Approximate values from a learned model for known or invented materials (not calculations):

Compound; Space group; Functional; Static dielectric constant
monoclinic GaLiSeS; Cc, monoclinic; ML-r²SCAN and r²SCAN+rVV10; 7.7
Be6PoO8; P42/mnm; ML-DFT-r2SCAN; 12.8
rhombohedral Th3N4; R-3m, rhombohedral; ML-r²SCAN and PBEsol+U; 47.8
triclinic Na2Zn(SeO4)2·2H2O; P-1, triclinic; ML-DFT-r2SCAN; 7.5